ML-r2SCAN on a learned potential's paths gives Au vacancy migration in CaY3Au2 (#26) (path: the easiest) a diffusion energy barrier of 1.73 eV.
ML-r2SCAN on a learned potential's paths predicts that O migration by the vacancy mechanism in Ta13O33 (C2/m) (path: the easiest) has a diffusion energy barrier of 1.03 eV.
ML-r2SCAN+rVV10 on a learned potential's paths gives Sr_i migration in Sr4Br4Cl2O (#186) (ion charge: 2, path: the easiest) a diffusion energy barrier of 1.32 eV.
ML-HSE06 on a learned potential's paths predicts that Mg_i migration in Mg4Te3Se (#215) (ion charge: 2, path: the easiest) has a diffusion energy barrier of 0.79 eV.
ML-HSE06 on a learned potential's paths gives Ni vacancy migration in Cu2NiO3 (#59) (ion charge: 2, path: the easiest) a diffusion energy barrier of 1.43 eV.
ML-r2SCAN+U on a learned potential's paths gives O vacancy migration in C8H7BrO4 (#14) (ion charge: -2, path: the easiest) a diffusion energy barrier of 0.92 eV.
ML-r2SCAN on a learned potential's paths gives O vacancy migration in MgSiO3 (#12) (ion charge: -2, path: the easiest) a diffusion energy barrier of 0.99 eV.
ML-HSE06 on a learned potential's paths gives Cu vacancy migration in CuO (#57) (ion charge: 2, path: the easiest) a diffusion energy barrier of 0.95 eV.
ML-r2SCAN on a learned potential's paths gives Ge_i migration in GeSiAs (#166) (ion charge: 2, path: the easiest) a diffusion energy barrier of 0.46 eV.
ML-HSE06 on a learned potential's paths gives Na migration by the interstitial mechanism in Na4WO5 (P42/mmc) (charge: 2, path: the easiest) a diffusion energy barrier of 0.24 eV.
ML-r2SCAN+rVV10 on a learned potential's paths gives Se migration by the vacancy mechanism in BaSe (Fm-3m) (charge: -2, path: the easiest) a diffusion energy barrier of 1.60 eV.
ML-HSE06 on a learned potential's paths predicts that Ag migration by the vacancy mechanism in Ba3Tl2Ag20Se6S9 (Pc) (charge: 2, path: the easiest) has a diffusion energy barrier of 0.29 eV.